Approximate values from a learned model (not first-principles results).

ML-r2SCAN+rVV10 run on La2O3–SiO2 glass (35.1 mol% La2O3, 64.9 mol% SiO2) (remark: a learned potential made the glass) finished: cation coordination number (mean) = 5.75
ML-r²SCAN run on TiRhPt2 in P4/mmm, #123 finished: second-order elastic constant C66 = 163.9 GPa